## Rb3NpGe2Se6 in C2/m
ML-r2SCAN+rVV10 results
energy of formation: -1.08 eV per atom

## amorphous Sb97Ti3 oxide
ML-r2SCAN meta-GGA results
remark: a learned potential made the glass
formation energy: -1.79 eV/atom

## amorphous Ta0.51Y0.3Si0.19O2.1
ML-r2SCAN meta-GGA results
remark: a learned potential made the glass
formation energy: -3.18 eV/atom

## Tl4In2Sn2Te3Se(010) surface in Cmce
ML-r2SCAN+rVV10 results
surface energy: 0.33 J/m²